A fitted model's guesses for materials that may not exist (not simulated directly)

When Mg6GaPd2 (P-3m1) is calculated with ML-r²SCAN, the plasma frequency is 6.07 eV.

We ran ML-r2SCAN+rVV10 on ScAuGe2 (P4/nmm, no. 129) and found that its plasma frequency is 5.18 eV.